Estimates from a network trained on simulations for possibly hypothetical materials

When CaLaGaB$_{2}$O$_{7}$ (#35) is calculated with ML-r²SCAN shifted to the HSE06 gap + spin-orbit coupling, the birefringence at long wavelengths is 0.030.
When PdC$_{2}$S$_{4}$O$_{16}$ (#2) is calculated with ML-DFT-HSE06, the refractive index is 1.613.
When Na$_{2}$Ca$_{2}$AsP (#35) is calculated with ML-DFT-r2SCAN, the longitudinal sound speed is 5.19 km/s.
When the (001) face of HfPdBi$_{2}$ (#63) is calculated with ML-DFT-r2SCAN, the tensile surface stress averaged over directions is 1.42 N/m.